Mo₂RuSe₄ in P1̄, N at the Se position | ML-r2SCAN with HSE06 band edges (remark: further charges may be stable) | (-/0) charge transition level above the VBM 0.3 eV
Tm₃B₅O₁₂ in Pmna, Mg at the Tm position | ML-r2SCAN with HSE06 band edges (remark: further charges may be stable; 4f levels left out) | (-/0) charge transition level above the VBM 1.5 eV
Tl₂CsO₃ in P6₃/mmc, vacancy on the Cs sublattice | ML-HSE06 (remark: further charges may be stable) | (-/0) charge transition level above the VBM 0.2 eV
Ga₃Al₂B₃N₈ in P1̄, N on the B site | ML-r2SCAN with HSE06 band edges (remark: further charges may be stable) | (-/0) charge transition level above the VBM 2.9 eV
Ge₂TeSe in R3m, H interstitial | ML-HSE06 (remark: further charges may be stable) | (-/0) charge transition level above the VBM 0.0 eV
ScB₃O₆ in Ibam, Be at the B position | ML-r2SCAN with HSE06 band edges (remark: further charges may be stable) | (-/0) charge transition level above the VBM 1.2 eV
TaTlS₃ in Pnma, N at the S position | ML-HSE06 (remark: further charges may be stable) | (-/0) charge transition level above the VBM 0.1 eV
AlMgSiN₃ in Cc, Mn at the Al position | ML-r2SCAN with HSE06 band edges (remark: further charges may be stable) | (-/0) charge transition level above the VBM 2.6 eV
NbLiRb₂S₄ in Fddd, Nb on the Li site | ML-HSE06 (remark: further charges may be stable) | (-/0) charge transition level above the VBM 3.4 eV
Zn₂Si₂SbAs₃ in C2, In at the Si position | ML-HSE06 (remark: further charges may be stable) | (-/0) charge transition level above the VBM 0.0 eV
Cd₄TeSe₃ in R3m, F at the Te position | ML-HSE06 (remark: further charges may be stable) | (-/0) charge transition level above the VBM 0.9 eV
MgCN₂ (magnesium carbodiimide) in R3̄m, Rh at the Mg position | ML-r2SCAN with HSE06 band edges (remark: further charges may be stable) | (-/0) charge transition level above the VBM 3.6 eV
AgBaTeF in P4/nmm, vanadium at the Ag position | ML-HSE06 (remark: further charges may be stable) | (-/0) charge transition level above the VBM 2.3 eV
Cu₂CdGeSe₄ (copper cadmium germanium selenide) in Pc, vanadium at the Cu position | ML-r2SCAN+rVV10 with HSE06 band edges (remark: further charges may be stable) | (-/0) charge transition level above the VBM 1.1 eV
ZnCd₃Se₄ in P4̄3m, Li at the Cd position | ML-HSE06 (remark: further charges may be stable) | (-/0) charge transition level above the VBM 0.1 eV
SrGe7N10 in Pc, Ge on N's site | ML-r2SCAN with HSE06 band edges (remark: further charges may be stable) | (-/0) charge transition level above the VBM 2.4 eV
ZnMg₂LaP₃ in P6₃/mmc, interstitial P | ML-HSE06 (remark: further charges may be stable) | (-/0) charge transition level above the VBM 0.8 eV
Zn3GaAlS6 in R3, Zn vacancy | ML-r2SCAN with HSE06 band edges (remark: further charges may be stable) | (-/0) charge transition level above the VBM 1.2 eV
W₂ZnO₇ in P2₁, W on the Zn site | ML-HSE06 (remark: further charges may be stable) | (-/0) charge transition level above the VBM 3.9 eV
Sc₂O₃ (scandium(III) oxide) in C2/m, vacancy on the O sublattice | ML-r2SCAN with HSE06 band edges (remark: further charges may be stable) | (-/0) charge transition level above the VBM 4.9 eV
AgPS in Pnma, As at the S position | ML-HSE06 (remark: further charges may be stable) | (-/0) charge transition level above the VBM 0.7 eV
AgZnAlO3 in R3m, O vacancy | ML-r2SCAN with HSE06 band edges (remark: further charges may be stable) | (-/0) charge transition level above the VBM 2.7 eV
Al4SnTe7 in Pc, Te on Al's site | ML-r2SCAN+rVV10 with HSE06 band edges (remark: further charges may be stable) | (-/0) charge transition level above the VBM 0.9 eV
MoFeO₄F in C2/m, H interstitial | ML-HSE06 (remark: further charges may be stable) | (-/0) charge transition level above the VBM 4.1 eV
Sr₂BaO₃ in P3̄m1, N at the O position | ML-HSE06 (remark: further charges may be stable) | (-/0) charge transition level above the VBM 2.5 eV
Na₆OTe₂ in Fm3̄m, N at the O position | ML-HSE06 (remark: further charges may be stable) | (-/0) charge transition level above the VBM 2.1 eV
SnCd₄HfRb₂As₆ in I4̄, C at the As position | ML-HSE06 (remark: further charges may be stable) | (-/0) charge transition level above the VBM 0.1 eV
CdSbS₂Br in Pnma, N at the Sb position | ML-r2SCAN with HSE06 band edges (remark: further charges may be stable) | (-/0) charge transition level above the VBM 1.3 eV
In8As7P in F-43m, Sn on In's site | ML-DD-RSH-CAM (remark: further charges may be stable) | (-/0) charge transition level above the VBM 1.1 eV
P₃N₅ (phosphorus(V) nitride) in C2/c, S at the N position | ML-DD-RSH-CAM (remark: further charges may be stable) | (-/0) charge transition level above the VBM 4.0 eV
ZnSiO₃ (zinc metasilicate) in C2/c, Al at the Si position | ML-HSE06 (remark: further charges may be stable) | (-/0) charge transition level above the VBM 1.1 eV
InMg₂RbTe₄ in I4̄2m, Rb on the Mg site | ML-HSE06 (remark: further charges may be stable) | (-/0) charge transition level above the VBM 0.5 eV